Surrogate-model predictions (not calculations):

| Compound | Space group | Case | Functional | Remark | Result |
|---|---|---|---|---|---|
| Pd2NiCo2Al3Ti5(011) slab | Immm, orthorhombic | - | ML-RPBE | - | E_ads of CO (RPBE) -2.04 eV |
| amorphous Hf51Al37Zr12 oxide | - | - | ML-r²SCAN+rVV10 | a learned potential made the glass | elastic modulus 153 GPa |
| amorphous Al-Hf-N-Si (28 at.% Hf, 11 at.% N and 7 at.% Si, balance Al) | - | - | ML-r²SCAN | a learned potential made the glass | ΔE_f -0.45 eV atom⁻¹ |
| Al7Au4Ca3(20-3) slab | C2/m, monoclinic | - | ML-r²SCAN | - | E_surf 1.04 J m-2 |
| Pd4NiCo4 | P63/mmc, hexagonal | - | ML-r²SCAN | - | modulus of rigidity 70 GPa |
| SrHf(PO4)2 | C2/m | Li on Sr's site | ML-r²SCAN with HSE06 band edges | further charges may be stable | acceptor ionization energy (0/-) 1.65 eV |
| In2NaCsO4 | R-3m, rhombohedral | - | ML-r²SCAN | - | estimated VBM–CBM gap 2.71 eV |
| In0.625Al0.125Ga0.25Sb–InP heterointerface, (001) orientation, at the in-plane lattice constant of InSb | - | - | ML-HSE06 with spin–orbit coupling | this method failed a lab check | VBM of In0.625Al0.125Ga0.25Sb relative to InP 0.39 eV |
| Ti3AlC2/β-Ga2O3(-201) stack | - | - | ML-r²SCAN | - | areal energy density of the interface -4.01 J m-2 |
| Ru4V3Nb3O20 | P2/m, monoclinic | - | ML-HSE06 | - | estimated VBM–CBM gap 0.44 eV |
| ZrMoO4 | Cmmm | - | ML-r²SCAN+rVV10 | - | estimated VBM–CBM gap 0.00 eV |
| Y0.5Bi0.5ScO3–Sr0.5Ca0.5Zr0.5Ti0.5O3 heterointerface, (001) orientation, at the in-plane lattice constant of SrTiO3 | - | - | an ML model of a dielectric-dependent hybrid with spin–orbit coupling | this method failed a lab check | VBM of Y0.5Bi0.5ScO3 relative to Sr0.5Ca0.5Zr0.5Ti0.5O3 1.33 eV |
| GePPdO4 | I-4, tetragonal | - | ML-r²SCAN, quasi-harmonic to first order | - | r²SCAN orientation-averaged coefficient of linear thermal expansion at 300 K 7.5 ppm/K |
| Mg2SeS | P-4m2 | - | ML-r²SCAN | - | estimated VBM–CBM gap 3.51 eV |
| amorphous zinc tin gallium oxide (Sn/(Zn+Sn+Ga) = 0.18, Ga/(Zn+Sn+Ga) = 0.07) | - | - | ML-r²SCAN+rVV10 | a learned potential made the glass | elastic modulus 103 GPa |
| HfSc2K2S6 | C2/m, monoclinic | neutral point defect V_S, S-rich conditions | ML-r²SCAN+rVV10 | - | defect formation enthalpy ΔH_f 4.64 eV |
| SrGeOS2 | P212121, orthorhombic | - | ML-r²SCAN | - | high-frequency dielectric constant ε_∞ 3.98 |
| H4C | Cm | - | ML-r²SCAN | - | direction-averaged coefficient of linear thermal expansion (CLTE) at 300 K 30.7 ppm/K |
| ZrGe7F32 | I-43m | - | ML-r²SCAN | - | estimated VBM–CBM gap 6.38 eV |
| Pnma SrIn2O4(001) on P42/mmc PtS(110) | - | - | ML-r²SCAN+rVV10 with HSE06 band edges | - | VBM of SrIn2O4 relative to PtS -2.05 eV |
| CoRuB2 | Cmcm | (130) surface | ML-r²SCAN | - | E_surf 2.25 J m-2 |
| Al5BeRh6 | P4/mmm, tetragonal | - | ML-r²SCAN | - | modulus of rigidity 126 GPa |
| Cu15Sn13Pb2 | P-3m1 | - | ML-r²SCAN | - | K_0 82 GPa |
| AgLi3S2 | Ibam, orthorhombic | - | ML-r²SCAN | - | hole effective mass 0.80 m₀ |